crystal, functional, remark, n-type barrier height [eV]
antimonene monolayer on a Ta(100) electrode, ML-r2SCAN+rVV10 with HSE06 band edges, this method failed a lab check, 1.18
MoS2 monolayer on a NiTe2 electrode, ML-r2SCAN+rVV10 with HSE06 band edges, this method failed a lab check, 0.54
InSe monolayer on a Ti3C2Cl2 electrode, ML-r2SCAN+rVV10 with HSE06 band edges, this method failed a lab check, 0.56
h-BN monolayer on a TiTe2 electrode, ML-r2SCAN+rVV10 with HSE06 band edges, this method failed a lab check, 3.83
WSi2N4 monolayer on a Td-WTe2 electrode, ML-r2SCAN+rVV10 with HSE06 band edges, this method failed a lab check, 1.58
BiOBr monolayer on a VS2 electrode, ML-r2SCAN+rVV10 with HSE06 band edges, this method failed a lab check, 0.79
GaS monolayer on a TiN(110) electrode, ML-r2SCAN+rVV10 with HSE06 band edges, this method failed a lab check, 0.87
Bi2Se3 monolayer on a TiS2 electrode, ML-r2SCAN+rVV10 with HSE06 band edges, this method failed a lab check, 0.35
GaS monolayer on a Bi(0001) electrode, ML-r2SCAN+rVV10 with HSE06 band edges, this method failed a lab check, 0.48
MoSe2 monolayer on a Zr(0001) electrode, ML-r2SCAN+rVV10 with HSE06 band edges, this method failed a lab check, 0.72
SnS monolayer on a 1T-TaSe2 electrode, ML-r2SCAN+rVV10 with HSE06 band edges, this method failed a lab check, 1.73
SnSe monolayer on an Ir(111) electrode, ML-r2SCAN+rVV10 with HSE06 band edges, this method failed a lab check, 0.77